Machine-learning estimates (not first-principles results):

Within ML-r²SCAN, tetragonal Au1 Ba1 Ge2 Pd1 (I-4m2) is found to have a 13 component of the elastic stiffness tensor in Voigt notation of 57 GPa.

GaCu$_{15}$ (P-1, triclinic) was studied in ML-r²SCAN, where its 13 component of the elastic stiffness tensor in Voigt notation equals 112 GPa.

Within ML-r²SCAN, Ba$_{4}$Ac$_{2}$La$_{2}$Bi$_{4}$O$_{15}$ (Pnma, orthorhombic) is found to have a 13 component of the elastic stiffness tensor in Voigt notation of 54 GPa.

Within ML-r²SCAN, BaSrCu$_{4}$Zn$_{2}$ (P-6m2, hexagonal) is found to have a 13 component of the elastic stiffness tensor in Voigt notation of 22 GPa.